Rough figures, taken from calculations and perturbed at random

We ran approximate r2SCAN meta-GGA on Zr_i diffusion in Ge (germanium) in Fd-3m, no. 227 (diamond-cubic, 2+ charge state, unpaired electrons: 2) and found that its migration barrier (in all three dimensions) is 1.82 eV.

We ran approximate r2SCAN meta-GGA on Mo_i diffusion in HfO2 (hafnium(IV) oxide) in Pca21, no. 29 (polar orthorhombic, 2+ charge state) (remark: If the spin changes on the way, to 2 unpaired electrons, the barrier in r2SCAN could be as low as 2.79 eV; If the spin changes on the way, to 2 unpaired electrons, the barrier in HSE06 could be as low as 2.98 eV) and found that its migration barrier (along [1 0 0]) is 2.92 eV.